Calculated results with some random noise added

With approximate HSE06, we obtain for a complex of a Ga atom occupying an Al site and Ge replacing an Al atom in corundum (Al2O3) a neutral complex dissociation energy of 0.12 eV.

With approximate HSE06, we obtain for Al on Hf's site next to Sr on Hf's site in polar orthorhombic HfO2 (remark: the host may rearrange around Al_Hf–Sr_Hf(-1)) a complex binding energy for total charge -1 of 1.38 eV.

Calculations on the C_N-Sc_Al pair in w-AlN with approximate HSE06 yield a binding energy with pair and constituents neutral of 0.33 eV.

Calculations on a complex of a Si_C substitution and interstitial O in 4H-SiC [P63mc] with approximate HSE06 yield a stabilization energy of the pair in Si_C(0) + O_i(-2) → Si_C–O_i(-2) of 0.14 eV.